crystal & symmetry & case & functional & remark & result \\
\hline
Rh (111)/CaCO$_{3}$ (10−14) stack & - & - & ML-r2SCAN+rVV10 with HSE06 band edges & - & electron barrier 3.99 eV \\
MgRaF$_{4}$ (100) & Cmcm & from the bulk band edges & ML-HSE06 & - & ionization energy 8.26 eV \\
Sr$_{2}$AgAs$_{2}$O$_{8}$ & C2/m & - & ML-r2SCAN and HSE06 & - & electronic permittivity 3.15 \\
Nb$_{3}$B$_{2}$ (110) on SiC (110) [F-43m] & - & - & ML-r2SCAN+rVV10 & this method failed a lab check & work of separation 4.28 J/m² \\
SnAgP$_{14}$ & Pnma & - & ML-r²SCAN & - & bulk modulus 26.5 GPa \\
KP2 & C2/m & (100) surface, from the bulk band edges & ML-HSE06 & - & ionization energy 2.85 eV \\
largely disordered LaMo on top of amorphous HfO$_{2}$, with 4.5 O/nm² at the interface & - & - & ML-r²SCAN & a learned potential made the glass; this method failed a lab check & effective work function 3.29 eV \\
CeSi7O16 & C2 & - & ML-HSE06 & - & estimated band gap 3.97 eV \\